Learned estimates of DFT results for materials that may not exist.

We ran ML-r2SCAN meta-GGA on a dilute Ru solute in Cu (space group Fm-3m) and found that its heat of solution from its element is 1.06 eV. We ran ML-r2SCAN meta-GGA on amorphous Al49Sb17S16Te18 (remark: a learned potential made the glass) and found that its static dielectric constant is 15.0.